These calculated values have been blurred a little, so none is exact.

What does approximate LDA (Quantum ESPRESSO, on a learned potential's structure) give for the segregation energy per defect of a Σ3(111) grain boundary in Cu, second form, with C in hole 1, in a 6-fold cell? about -0.13 eV.
For the upper bound on the migration barrier (in all three dimensions) for migration of the Ta$_{Zr}$–V$_{Zr}$ pair in zirconium(IV) oxide (#14, monoclinic, triply negative), the approximate r²SCAN value is about 4.06 eV.
What does approximate HSE06 give for the binding energy (positive if they attract) (between neutral defects) of H$_{i}$–V$_{Ge}$ in rutile germanium(IV) oxide (#136) (remark: the host may rearrange around v_Ge–H_i(0); v_Ge–H_i can rearrange into a lower defect; v_Ge(0) can rearrange into a lower defect; the host may rearrange around v_Ge(0); v_Ge can rearrange into a lower defect)? about 4.56 eV.
For a Mo$_{3}$Ga gate on a-SiO$_{2}$ (remark: a learned potential made the glass), the unrelaxed work of separation expected from approximate r²SCAN is about 0.5 J/m².
In the case of Sn$_{Hf}$–La$_{Hf}$ in monoclinic hafnium(IV) oxide (#14), the metastable transition level below conduction band (-1/-2) from approximate HSE06 is about 1.04 eV.
Result for Zr vacancy in HfZrO4 (Pc, an ordered alloy) (remark: v_Zr can rearrange into a lower defect), approximate HSE06 level, metastable transition level below conduction band (-2/-3): about 3.2 eV.
The approximate HSE06 prediction for the migration barrier (in all three dimensions) of Sn$_{i}$ diffusion in lithium metatantalate (#161, rhombohedral, doubly positive) is about 4.2 eV.
Based on approximate HSE06, the binding energy (positive if they attract) (between neutral defects) for H$_{i}$–Te$_{Si}$ in elemental silicon-I is estimated at about 2.19 eV.
At the approximate r2SCAN (Ansatz, on VASP's structure) level, the shift of the electron barrier for wide sample 3 of the Si$_{0.5}$Ge$_{0.5}$/amorphous Ti$_{0.50}$(Si,Ge)0.50 interface with Ga in place of Si at site 1 of layer 3 (surrounded by 1 Ge and 3 Si) is 0.1 eV.
For V$_{Al}$–Te$_{As}$ in zinc-blende aluminium arsenide (#216), the lowest energy found relative to the nearest pair (charge -2, 4.71 Å apart) expected from approximate r²SCAN is about 0.79 eV.
Checked the approximate HSE06 metastable transition level above valence band (-1/-2) for Na on Ca's site next to interstitial H in CaF2 (Fm-3m) and got about 6.1 eV.
According to approximate PBE0, the binding energy (positive if they attract) (Sn_Hf(-2) + Ta_Hf(-1) → Sn_Hf–Ta_Hf(-3)) for Ta$_{Hf}$–Sn$_{Hf}$ in monoclinic hafnium(IV) oxide (#14) (remark: some electrons of Sn_Hf–Ta_Hf(-3) may be the host's own) equals -0.51 eV.
The approximate HSE06 functional places the segregation energy (from the interior of Ge) for interstitial Li at the Ge/Si$_{0.25}$Ge$_{0.75}$(001) interface (1.59×10¹⁴ cm⁻²) (remark: the alloy is an ordered stand-in) at about -0.1 eV.
Based on approximate r²SCAN, the transition level above valence band (+1/0) for Ni$_{i}$–S$_{Si}$ in c-elemental silicon is estimated at about 0.2 eV.
Going by approximate HSE06, the migration barrier (in all three dimensions) for Cu migration by the vacancy mechanism in ZnTe (F-43m, zinc-blende, on Zn's site, paired with a vacancy of Zn, charge -2, unpaired electrons: 1) (remark: At the lowest form or the saddle a carrier is only weakly bound, and spreads over much of the supercell) should be about 1.14 eV.
